Calculated results with some random noise added

Calculations on the V_O-V_Si complex in quartz (SiO2) (P3221) with approximate HSE06 (remark: a lower state of v_O–v_Si(+2) may be missing; v_O–v_Si(+2) may not be converged) yield a transition level below conduction band (+2/0) of 5.85 eV.
With approximate HSE06, we obtain for a complex of the Ga_i defect and Cd at a site normally held by Ga at nearest-neighbour separation in wurtzite GaN a ε(+2/0) measured down from the conduction band edge of 0.7 eV.